- Lu2Se3 in R-3c, neutral Se vacancy (V_Se), Se-rich chemical potentials: ML-r²SCAN formation energy 4.82 eV
- Mn4LaP12 in Im-3, neutral La vacancy (V_La), La-rich chemical potentials: ML-r²SCAN formation energy 5.09 eV
- WRb2Cl4F2 in C2/m, neutral W vacancy (V_W), W-rich chemical potentials: ML-r2SCAN+U+rVV10 formation energy 5.23 eV
- Ag3AsO4 in P-43n, neutral O vacancy (V_O), O-rich chemical potentials: ML-r²SCAN formation energy 1.76 eV
- IrRuNiTa in Pmmm, neutral Ni vacancy (V_Ni), Ni-rich chemical potentials: ML-r²SCAN formation energy 2.58 eV
- Zn2Ti3Ba4O12 in P-31c, neutral O vacancy (V_O), O-rich chemical potentials: ML-PBE0 formation energy 4.94 eV
- Sr3Nb8CO6 in Pmma, neutral O vacancy, O-rich: ML-r²SCAN formation energy 5.84 eV
- KSbGeTe3 in P3m1, neutral Te vacancy (V_Te), Te-rich chemical potentials: ML-r²SCAN formation energy 1.69 eV
- Ta2KRbS2O12 in Imm2, neutral O vacancy (V_O), O-rich chemical potentials: ML-HSE06 formation energy 2.41 eV
- Cs2Cd5SnSe8 in Cc, neutral Cd vacancy, Cd-rich: ML-r²SCAN formation energy 2.60 eV
- Gd4NS3Cl3 in P-1, neutral Gd vacancy (V_Gd), Gd-rich chemical potentials: ML-r²SCAN formation energy 8.08 eV
- TiHf4C2 in Cmcm, neutral C vacancy (V_C), C-rich chemical potentials: ML-r²SCAN formation energy 2.98 eV
- Cu2Ge in P6_3/mmc, neutral Cu vacancy (V_Cu), Cu-rich chemical potentials: ML-r²SCAN formation energy -0.18 eV
- Al4BaAs2O12 in I4/m, neutral O vacancy (V_O), O-rich chemical potentials: ML-r²SCAN formation energy 3.95 eV
- In2CaSb2 in R-3m, neutral In vacancy (V_In), In-rich chemical potentials: ML-r2SCAN+rVV10 formation energy 1.41 eV
- HgMgCu2S4 in Pmn2_1, neutral Cu vacancy (V_Cu), Cu-rich chemical potentials: ML-r²SCAN formation energy 1.76 eV